1. ScAgCaTe3 (Amm2): ML-r²SCAN+rVV10 (remark: without LO-TO splitting) highest phonon wavenumber at q = 0 (without LO–TO splitting) 217 cm-1
2. Sr2TiSi2IrO10 (P2_1/c): ML-r²SCAN (remark: without LO-TO splitting) highest phonon wavenumber at q = 0 (without LO–TO splitting) 1004 cm-1
3. Zn3Mg2SeS4 (Pbcn): ML-r²SCAN (remark: without LO-TO splitting) highest phonon wavenumber at q = 0 (without LO–TO splitting) 392 cm-1
4. CaKF3 fluoroperovskite (Pm-3m): ML-r²SCAN (remark: without LO-TO splitting) highest phonon wavenumber at q = 0 (without LO–TO splitting) 426 cm-1
5. Gd13La3O24 (C2): ML-r²SCAN (remark: without LO-TO splitting) highest phonon wavenumber at q = 0 (without LO–TO splitting) 559 cm-1
6. Sn2CoTe4Se (P-6m2): ML-r²SCAN+rVV10 (remark: without LO-TO splitting) highest phonon wavenumber at q = 0 (without LO–TO splitting) 211 cm-1
7. LaScBi2S6 (C2): ML-r²SCAN+rVV10 (remark: without LO-TO splitting) highest phonon wavenumber at q = 0 (without LO–TO splitting) 318 cm-1
8. MoCaO4 (P-1): ML-r²SCAN+U (remark: without LO-TO splitting) highest phonon wavenumber at q = 0 (without LO–TO splitting) 952 cm-1